Machine-learning estimates, not calculations

Within ML-predicted HSE06, the Sb_Zn substitutional defect paired with the Fe_Zn substitutional defect at nearest-neighbour distance in zinc-blende ZnSe is found to have an equilibrium binding energy at mid-gap of 0.17 eV.